Read every value below as a machine-learned estimate of what the stated method would give, not as a calculation or measurement. Some random noise has been added.

In this work, the pair binding strength (energy by which the neutral pair lies below its separate neutral constituents) for the Zn interstitial directly beside the Bi-on-C substitution in SiC (P63mc) at the ML-HSE06 level is 0.2 eV.
The ML-HSE06 result for the pair stabilization energy (energy saved by combining two neutral defects into a neutral complex) of the defect formed when the N vacancy captures one Cl atom in an interstitial position in wurtzite GaN is 7.62 eV.
With ML-HSE06, the neutral-pair binding energy (positive when the pair is more stable than its separate neutral parts) for the nearest-neighbour pair of Cr at an interstitial site and the Bi_Si substitutional defect in SiGe (F-43m) is -0.3 eV.
With ML-r2SCAN+rVV10, the work of adhesion (energy per area to part the interface into relaxed surfaces, leaving the impurity where the energy is lower) for an overlayer of Rh(001) on baddeleyite-type HfO2(-111) with O at 5.7 atoms per nm² at the buried interface (remark: this method failed a lab check: a work of adhesion's change between two substrates) is 1.6 J/m2.
As for Ta(110) in contact with molybdenum disilicide-type MoSi2(001) across an interface containing 5.4 F atoms per square nanometre (remark: this method has passed no lab check, and failed one on pairs that react), the relaxed work of separation (impurity left on the energetically preferred surface) with ML-r2SCAN+rVV10 comes out at about 1.6 J/m².
In this work, the pairwise binding energy for the Sr-on-Ga substitution directly beside Nb at an interstitial site in wurtzite GaN (remark: all defects neutral) at the ML-HSE06 level is 3.73 eV.
Within the ML-r2SCAN approximation, the segregation energy for As substituting for Si located at the Si(110)/CuAl (relaxed from COD 9017528) boundary (remark: an idealized interface) takes the value about -0.90 eV.
The table lists the ML-r2SCAN relaxed work of separation for the interface between Rh(111) and rutile-type IrO2(101) containing H at an areal density of 8.2 nm^-2 (remark: not checked against measurements) as 1.5 J/m².
Property: segregation energy per atom (most stable interface position minus a position inside the semiconductor); system: the amorphous Y0.8Al0.2O1.5/Si(001) interface with the Sb_Si substitutional defect (remark: an idealized interface; a learned potential made the glass); ML-r2SCAN value: about -0.08 eV.
The ML-r2SCAN value of the interfacial segregation energy for Si at a site normally held by Ge where Be (hcp) meets Ge(110) (remark: an idealized interface) is -0.1 eV.
Question: For one F atom in an interstitial position next to a single N interstitial in InP, what is the pair dissociation energy (energy needed to split the neutral pair into isolated neutral defects) in ML-HSE06? Answer: 1.3 eV.
